Estimated by a model fitted to DFT

- trigonal La₂O₂Se(0001) with a hcp Er(0001) overlayer: ML-r2SCAN+rVV10 (remark: this method failed a lab check: work of separation) work of separation 1.7 J/m²
- Fm-3m Xe(100) on Cmcm Sr2Ta2O7(010): ML-r2SCAN+rVV10 work of separation 0.2 J/m²
- trigonal Ni₂In₃(10-10) with a MAX-phase V₂GaC(0001) overlayer: ML-r2SCAN+rVV10 work of separation 3.9 J/m²
- tetragonal Sr₄As₂O(001) with a rock-salt ThP(100) overlayer: ML-r2SCAN+rVV10 (remark: this method failed a lab check: work of separation) work of separation 0.7 J/m²
- Rh(111) in contact with Ti-terminated Ti₂SnC(0001): ML-r2SCAN+rVV10 (remark: this method has passed no lab check, and failed one on pairs that react) work of separation 5.9 J/m²
- hexagonal MnTe(0001) with a tetragonal Cu₂S(102) overlayer: ML-r2SCAN+rVV10 work of separation 0.7 J/m²
- tetragonal ZrH₂(101) with a cubic DyH₂(110) overlayer: ML-r2SCAN+rVV10 work of separation 1.5 J/m²
- Pm-3n Nb3Te(110) on Fm-3m NiSi2(110): ML-r2SCAN+rVV10 work of separation 4.2 J/m²
- C15 YPt₂(110) with a hexagonal Nb₃S₄(10-10) overlayer: ML-r2SCAN+rVV10 work of separation 2 J/m²
- P63/mmc MoTe2(0001) on R-3m KLaO2(0001): ML-r2SCAN+rVV10 work of separation 0.3 J/m²
- orthorhombic LaOS(201) with a hexagonal Tm(0001) overlayer: ML-r2SCAN+rVV10 (remark: this method failed a lab check: work of separation) work of separation 2.9 J/m²
- P63/mmc Ru(0001) on F-43m ZnS(110): ML-r2SCAN+rVV10 (remark: this method failed a lab check: work of separation) work of separation 1.9 J/m²